Estimated by a model fitted to DFT

Calculations on Ti on the Hf site beside substitutional Sr on the Hf sublattice in HfZrO4 (Pc) (an ordered alloy) with ML-predicted HSE06 yield an energy released by the reaction Sr_Hf(+1) + Ti_Hf(0) → Sr_Hf–Ti_Hf(+1) of 0.64 eV.
Calculations on one Cl atom in an interstitial position and an interstitial Be atom on neighbouring sites in cubic diamond (C) with estimated HSE06 (remark: shallow levels aren't counted) yield a CBM-referenced depth of ε(0/-1) of 0.34 eV.
Calculations on vacancy-assisted Cd on Ga sites (with V_Ga) [0] in GaSb (F-43m) (zinc-blende) with ML-r2SCAN yield a rate-limiting migration barrier of 1.69 eV.
With ML-estimated HSE06, we obtain for an interstitial F atom with Se substituting for O as its nearest neighbour in monoclinic HfO2 (P21/c) (remark: shallow levels aren't counted) a transition level for +1/-1 relative to the VBM of 2.48 eV.
With estimated HSE06, we obtain for interstitial Ge atoms carrying total charge 0 in GaP (F-43m) (zinc-blende) an energy barrier for diffusion (excluding formation) of 0.85 eV.
Calculations on Zn-site W with an adjacent Zn vacancy in the +2 charge state in ZnTe (F-43m) (zinc-blende) with estimated r2SCAN yield an energy barrier for diffusion (excluding formation) of 1.82 eV.
Calculations on hafnium on the gallium site paired with tin replacing a gallium atom in wurtzite GaN (P63mc) with ML-estimated HSE06 (remark: shallow levels aren't counted) yield a ε(+2/+1) above the valence band maximum of 3.09 eV.
Calculations on Nb_Ti + V_Ti complex in TiC (Fm-3m) (rock-salt) with surrogate r2SCAN yield a rate-limiting migration barrier of 5.5 eV.
Calculations on Y substituting for Al beside Cd at an Al site in wurtzite AlN (P63mc) with surrogate HSE06 yield a fixed-charge binding energy for Cd_Al(-1) + Y_Al(0) → Cd_Al–Y_Al(-1) of -0.01 eV.
Calculations on the Ge_C-O_i pair in 4H-SiC (P63mc) with estimated HSE06 (remark: shallow levels aren't counted) yield a ε(+1/0) referenced to the valence band edge of 0.78 eV.
With surrogate HSE06, we obtain for the nearest-neighbour pair of an extra Cu atom between lattice sites and a single N atom replacing O in alpha-quartz GeO2 (P3121) a binding energy of the pair in charge state -2 of 0.17 eV.
Calculations on a nearest-neighbor pair of Ge on the Sn site and B replacing a Sn atom in rutile SnO2 with surrogate HSE06 yield a complex binding energy for total charge +1 of 0.42 eV.
Calculations on an interstitial Cu atom next to the Cd-on-W substitution in 2H-WS2 with ML-estimated HSE06 yield a defect-pair binding energy for Cd_W(-1) + Cu_i(+1) → Cd_W–Cu_i(0) of 0.89 eV.
Calculations on N substituting for O adjacent to the Cd_Al substitutional defect in θ-Al2O3 (C2/m) with surrogate HSE06 (remark: shallow levels aren't counted) yield a ε(-1/-2) referenced to the valence band edge of 3.58 eV.
Calculations on Ag(Ni) diffusing via V(Ni) in NiSi (orthorhombic) with ML-r2SCAN yield a migration enthalpy of 2.47 eV.
Calculations on Se substituting N and migrating via a N vacancy, q = 0 in bulk hexagonal BN with surrogate r2SCAN yield a migration barrier of 5.81 eV.
With estimated r²SCAN, we obtain for interstitial vanadium diffusion in Y2O3 (Ia-3) (bixbyite, net charge +5) a migration barrier of 2.01 eV.
With ML-predicted HSE06, we obtain for the nearest-neighbour pair of an extra Fe atom between lattice sites and interstitial Li in Si-I a fixed-charge binding energy for Fe_i(+1) + Li_i(+1) → Fe_i–Li_i(+2) of -0.25 eV.
Calculations on a vacancy of O next to interstitial Si in orthorhombic Si2N2O with estimated HSE06 yield a binding energy of the complex formed via v_O(0) + Si_i(0) → v_O–Si_i(0) of 2.68 eV.
With ML-HSE06, we obtain for the As_Mo-Ga_Mo pair in 2H-MoS2 (P63/mmc) (remark: shallow levels aren't counted) a position of the 0/-1 level above the VBM of 0.21 eV.
With estimated HSE06, we obtain for Si on Ga's site next to a vacancy of In in crystalline InGaZnO4, with Ga and Zn ordered in rows (remark: shallow levels aren't counted) a +2/+1 level, VBM-referenced of 0.03 eV.
With surrogate HSE06, we obtain for one C atom in an interstitial position immediately neighbouring the Sr_In substitutional defect in zinc-blende InP an energy released by the reaction Sr_In(-1) + C_i(0) → Sr_In–C_i(-1) of 0.47 eV.
Calculations on Re atom at an interstitial site, q = +1 in zinc-blende AlAs with ML-predicted r2SCAN yield a rate-limiting migration barrier of 1.44 eV.
With surrogate HSE06, we obtain for Cl on O's site next to S on O's site in bixbyite In2O3 a binding energy of the +1 complex of 0.1 eV.
With ML-estimated HSE06, we obtain for the first-neighbour pair formed by C occupying one O site and substitutional P on the O site in beta-Ga2O3 (C2/m) a pair binding energy (C_O(+4) + P_O(+1) → C_O–P_O(+5)) of -0.15 eV.
With ML-estimated hybrid DFT (HSE06), we obtain for Be on Ge's site next to interstitial vanadium (V, which isn't a vacancy) in zinc-blende SiGe (F-43m) (an ordered alloy) (remark: shallow levels aren't counted) a (0/−) thermodynamic transition level above the valence band edge of 0.92 eV.
With surrogate r2SCAN, we obtain for vacancy-mediated Ba_Au (V_Au partner) in fcc Au a kinetic barrier to long-range diffusion of 1.7 eV.
With ML-HSE06, we obtain for Na occupying one Zn site next to C at an interstitial site in wurtzite ZnO (P63mc) an equilibrium binding energy at the conduction band's bottom of 0.38 eV.
Calculations on a Cr_i interstitial paired with a Ni atom at an interstitial site in monoclinic ZrO2 with estimated HSE06 yield a binding energy (positive if they attract) (Cr_i(+2) + Ni_i(+1) → Cr_i–Ni_i(+3)) of -0.15 eV.
Calculations on a K interstitial beside an Ag atom occupying a La site in rhombohedral LaAlO3 with surrogate HSE06 yield a binding energy (attraction positive) for Ag_La(-1) + K_i(+1) → Ag_La–K_i(0) of 0.86 eV.
With ML-HSE06, we obtain for the Al_Hf-Nb_Si pair in HfSiO4 (I41/amd) a binding energy for Al_Hf(0) + Nb_Si(+1) → Al_Hf–Nb_Si(+1) of 0.46 eV.
With ML-HSE06, we obtain for the Ca_Sc-Ge_Sc complex in cubic Sc2O3 (remark: shallow levels aren't counted) a thermodynamic 0/-2 level above the valence band of 4.25 eV.